A fitted model's guesses for known or invented materials (not calculations):

[ML-r²SCAN] melt-quenched amorphous silicon lanthanum oxynitride (La/(Si+La) = 0.17, N/(N+O) = 0.59) (remark: a learned potential made the glass): static dielectric constant ε0 = 10.5
[ML-r²SCAN] amorphous Ga33Fe14Se53 (remark: a learned potential made the glass): static dielectric constant ε0 = 12.5
[ML-r²SCAN] melt-quenched amorphous Ga0.73Mg0.16Si0.11O1.475 (remark: a learned potential made the glass): static dielectric constant ε0 = 10.1
[ML-r²SCAN] melt-quenched amorphous Si0.7Na0.23Ta0.07O1.69 (remark: a learned potential made the glass): static dielectric constant ε0 = 5.52
[ML-r²SCAN] melt-quenched amorphous P0.86Al0.14O2.36 (remark: a learned potential made the glass): static dielectric constant ε0 = 4.70
[ML-r²SCAN] melt-quenched amorphous Fe–C (40 at.% Fe and 60 at.% C, 2.861 g/cc) (remark: a learned potential made the glass): static dielectric constant ε0 = 15.3
[ML-r²SCAN] melt-quenched amorphous Sr0.59Ga0.31Al0.1O1.205 (remark: a learned potential made the glass): static dielectric constant ε0 = 12.3
[ML-r²SCAN] amorphous Ga50B42La8 oxide (remark: a learned potential made the glass): static dielectric constant ε0 = 9.2
[ML-r²SCAN] melt-quenched amorphous Si0.42Al0.28Ca0.22B0.08O1.6 (remark: a learned potential made the glass): static dielectric constant ε0 = 6.76
[ML-r²SCAN] melt-quenched amorphous Te0.64W0.18Sc0.18O2.09 (remark: a learned potential made the glass): static dielectric constant ε0 = 19.2
[ML-r²SCAN] melt-quenched amorphous Pb0.04Si0.27Te0.26Se0.43 (remark: a learned potential made the glass): static dielectric constant ε0 = 8.8
[ML-r²SCAN] melt-quenched amorphous Si-N-H (14 at.% N and 5 at.% H, balance Si, 2.341 g/cc) (remark: a learned potential made the glass): static dielectric constant ε0 = 15.8
[ML-r²SCAN] melt-quenched amorphous In0.21Ge0.2Se0.59 (remark: a learned potential made the glass): static dielectric constant ε0 = 16.0
[ML-r²SCAN] melt-quenched amorphous Zn0.43Ge0.26W0.21Ga0.1O1.73 (remark: a learned potential made the glass): static dielectric constant ε0 = 10.6
[ML-r²SCAN] melt-quenched amorphous Te0.48B0.46Al0.06O1.74 (remark: a learned potential made the glass): static dielectric constant ε0 = 11.8
[ML-r²SCAN] melt-quenched amorphous In0.43Ga0.24Al0.21Sn0.12O1.56 (remark: a learned potential made the glass): static dielectric constant ε0 = 13.3